C9H16O5Si2 (C2/c)
functional: ML-r2SCAN
effective mass of a hole (m*h): 11 m_0

Zn0.9375Mg0.0625Se/In0.375Ga0.625As0.125P0.875 on InP(001)
functional: ML-HSE06 + SOC
remark: this method failed a lab check
ΔEc (In₀.₃₇₅Ga₀.₆₂₅As₀.₁₂₅P₀.₈₇₅ relative to Zn₀.₉₃₇₅Mg₀.₀₆₂₅Se): -0.1 eV

niobium oxide Nb₂O₅ (C2/m, No. 12), Ti dopant on a Nb site, Δμ at the growth limit of lowest defect ΔHf
functional: ML-r²SCAN with HSE06 band edges
remark: further charges may be stable
formation energy ΔEf with the Fermi level at the center of the bandgap: 0.4 eV

Pb3BiTe2 (P-3m1), (01-11) surface
functional: ML-r2SCAN
E_surf: 0.2 J m-2